Machine-learning estimates, not calculations

## diamond-cubic Ge (Fd-3m), F on Ge's site next to N on Ge's site
ML-HSE06 results
E_b (> 0 is attractive) for (F_Ge–N_Ge)⁰ formed from F_Ge⁺¹ + N_Ge⁻¹: 2.49 eV

## wurtzite AlN (P63mc), Fe on Al's site next to Sr on Al's site
ML-HSE06 results
E_b (> 0 is attractive) for (Fe_Al–Sr_Al)⁰ formed from Fe_Al⁰ + Sr_Al⁰: 0.5 eV

## rhombohedral LAO (R-3c, No. 167), complex of a substitutional Be impurity at the La site and a substitutional Mg impurity at the Al site
estimated HSE06 results
E_b (> 0 is attractive) for (Be_La–Mg_Al)⁻² formed from Be_La⁻¹ + Mg_Al⁻¹: 0.17 eV

## zirconium silicate (ZrSiO4) (I41/amd, No. 141), Be_i migration, zircon-type, doubly positive
ML-predicted r2SCAN results
migration barrier: 0.4 eV

## alpha-quartz silica, complex of a substitutional Ag impurity at the Si site and a substitutional S impurity at the O site
ML-estimated HSE06 results
remark: shallow levels aren't counted
(+3/+2) defect level above the top of the valence band: 0.64 eV

## c-silicon, complex of Ag on a lattice site and Co at an interstitial site
ML-HSE06 results
E_b (> 0 is attractive) for (Ag_Si–Co_i)⁰ formed from Ag_Si⁻¹ + Co_i⁺¹: 1.1 eV

## TiO2 (P42/mnm), Fe migration by the interstitial mechanism, rutile, charge 0
ML-predicted HSE06 results
migration barrier: 0.7 eV

## wurtzite gallium nitride (P63mc, No. 186), complex of a substitutional F impurity at the N site and a substitutional S impurity at the N site
ML-HSE06 results
E_b (> 0 is attractive) for (F_N–S_N)⁺¹ formed from F_N⁰ + S_N⁺¹: 0.69 eV

## ordered Hf0.5Zr0.5O2 (Pc, No. 7), complex of a substitutional In impurity at the Zr site and an O self-interstitial, ordered alloy phase
ML-predicted HSE06 results
E_b (> 0 is attractive) for (In_Zr–O_i)⁻³ formed from In_Zr⁻¹ + O_i⁻²: -0.03 eV

## C-type scandia, complex of a substitutional Hf impurity at the Sc site and H at an interstitial site
surrogate HSE06 results
E_b (> 0 is attractive) for (Hf_Sc–H_i)⁺² formed from Hf_Sc⁺¹ + H_i⁺¹: -0.24 eV

## m-zirconium dioxide, complex of a substitutional Al impurity at the Zr site and a substitutional Sn impurity at the Zr site
estimated HSE06 results
E_b (> 0 is attractive) for (Al_Zr–Sn_Zr)⁻³ formed from Al_Zr⁻¹ + Sn_Zr⁻²: 0.13 eV

## cobalt disilicide (CoSi2) (Fm-3m, No. 225), V_Si-mediated In_Si diffusion, fluorite-type
ML-predicted r2SCAN results
migration barrier: 2.25 eV

## MgO (Fm-3m), Nb on Mg's site next to interstitial Cr
ML-estimated HSE06 results
remark: shallow levels aren't counted
(+6/+5) defect level above the top of the valence band: 0.99 eV

## β-Si3N4 (P63/m), Sn on Si's site next to Y on Si's site
ML-predicted HSE06 results
remark: shallow levels aren't counted
acceptor ionization energy (0/-1): 1.01 eV

## beta-gallium(III) oxide, complex of a Ga vacancy and Li at an interstitial site
ML-predicted HSE06 results
E_b (> 0 is attractive) for neutral defects: 4.49 eV

## zinc-blende gallium arsenide (F-43m, No. 216), complex of a substitutional Nb impurity at the Ga site and C at an interstitial site
ML-HSE06 results
E_b (> 0 is attractive) for neutral defects: 0.87 eV